Approximate values from a learned model for known or invented materials.

* Ca2AlIn3Te2Se6 in No. 14: ML-r2SCAN+rVV10 highest longitudinal phonon frequency at gamma 387 cm-1
* CdZn2S3 in Cmc21: ML-r²SCAN highest longitudinal phonon frequency at gamma 346 cm-1